Estimates, from a fitted model

Table. ML-estimated band gap [eV].
MgTe0.53W0.47O4 3.81
NaSe2VF11 2.67
PbBr1.92I0.08 3.57
Cr1 Gd2 Ni1 O6 1.45
B1 Br1 Pb6 S7 1.76
Li2.97K0.03Bi 0.63
Ag1 Er1 S11 Yb6 1.77
Cd1 H3 O5 P1 (Pbca) 5.41
Fm-3m Li2KSb 1.53
Si₀.₉₁Ge₀.₀₉ 1.02
As3 K1 Mg4 1.44
K₃Sb₀.₁₂Bi₁.₈₈Cl₉ 2.94
Bi4 Li1 O12 Ru3 0.57
Ge₀.₆₅Pb₀.₃₅Se 0.85
Br2 O7 Rb2 Sr1 5.33
S8 Sb1 Tm1 V2 1.14
Cu₀.₁Li₀.₉InS₂ 2.48
Eu1 N1 S1 (P4₂/mmc) 1.13
Bi₀.₀₆Sc₁.₉₄O₃ 5.23
Cs2 Li1 Se4 V1 1.67
Er1 Eu1 Ni1 S3 1.15
RbLa₀.₂Pr₀.₈S₂ 3.48
Mn0.8La0.2O 2.28
Pd0.42Ag0.58I 1.49
La1.5Sc0.5Se3 1.14
KLuO2 5.97
NdGdFe2O6 2.01
potassium hexafluorostannate(IV) 7.39
Cd₀.₉₈₉Rb₀.₀₁₁Te 1.49
Pnma Ge0.37Sn0.63Se 0.94
Ag1 Hg2 In1 Se4 0.43
Cd6SnTe10 0.91